Formula & Space group & Functional & Electron band mass [m_0] \\
\hline
BaBiO$_{3}$ & R3 & ML-r2SCAN meta-GGA & 2.45 \\
MgCrO(AsO$_{4}$) & C2/c & ML-r2SCAN+U & 1.36 \\
K5Ag2PrF10 & Pnma, #62 & ML-r2SCAN meta-GGA & 0.70 \\
NaCa$_{2}$Br$_{5}$ & Cmcm & ML-r2SCAN+rVV10 & 0.47 \\
Ca2PaP3 & C2/m & ML-r2SCAN meta-GGA & 0.66 \\
C$_{17}$H$_{13}$Cl$_{2}$NO$_{4}$ & P$\bar{1}$ & ML-r2SCAN+rVV10 & 9.1 \\
K$_{3}$(TeO$_{4}$)F & I4/mcm & ML-r2SCAN meta-GGA & 0.68 \\
BeP2 & Pbcm & ML-HSE06 with spin-orbit coupling where it matters, over all directions & 0.45 \\
In2V2O7 & P-1 & ML-r2SCAN+U & 3.5 \\
Tl2Cd3Te4 & C2/c & ML-r2SCAN+rVV10 & 0.31 \\
KNa$_{2}$PuZn$_{2}$Br$_{12}$ & C2 & ML-r2SCAN+rVV10 & 17.8 \\
Gd(OH)$_{2}$Cl & P2$_{1}$/m & ML-r2SCAN meta-GGA & 6.5 \\